Estimated by a model fitted to DFT

With estimated HSE06, we obtain for a complex of Si-site P and Si-site Au in 4H-SiC a binding energy (positive if they attract) (Fermi level at mid-gap) of 0.76 eV.
With ML-estimated HSE06, we obtain for a complex of Hf-site W and O-site Si in baddeleyite-type HfO2 a binding energy (positive if they attract) (Fermi level at the conduction band's bottom) of 0.64 eV.